Rough figures, taken from calculations and perturbed at random.

Here the upper bound on the migration barrier (in all three dimensions) for Br hopping between interstitial positions in anatase TiO2 (I4_1/amd, charge state -1) is given by approximate r2SCAN meta-GGA as about 1.2 eV.
For an InP0.0625As0.9375/InP0.1875As0.8125 heterostructure, pseudomorphic on InAs0.9375P0.0625(001), we find the approximate HSE06 + spin-orbit coupling hole barrier from the first layer into the second to be about 0.07 eV.
When a solid solution of sodium in silver at a temperature of 500 K is treated with approximate r2SCAN meta-GGA, the free energy of segregation to grain boundaries is about -0.49 eV.
The approximate r²SCAN+rVV10 with HSE06 band edges value of the valence offset (film less substrate) for the CaF2(110) [Fm-3m]/BaMoO4(001) [I4_1/a] interface is about -1.60 eV.
The table lists the approximate PBE0 transition level above valence band (0/-2) for F at the O position neighboring H in an interstitial position (F(O)–H(i)) in alpha-quartz GeO2 (remark: F_O–H_i(-2) has rearranged away from the named sites; the host may rearrange around F_O–H_i(-2); at or just beyond a band edge in HSE06) as about 6.35 eV.
